ML-r²SCAN and r²SCAN+rVV10 gives Mg₂Ga₂SeS₄ [P3m1] an electronic permittivity of 5.39.

ML-DFT (r2SCAN) gives a (110)-oriented surface of zinc scandium fluoride (ZnSc₂F₈) [C2/m] a surface energy of 0.49 J/m2.

ML-DFT (r2SCAN) gives amorphous Fe73Co15Nb12 (remark: a learned potential made the glass) a density of 8.02 g/cm³.

ML-DFT (r2SCAN) gives BaAsSbO₆ [P3̄1c] (remark: without LO-TO splitting) a highest zone-center phonon frequency of 712 cm-1.